Estimates for ideal, clean interfaces

crystal; method; interface separation energy [J/m2]
film of hexagonal magnesium (0001) on orthorhombic SrSn (010); ML-predicted r2SCAN+rVV10; 0.73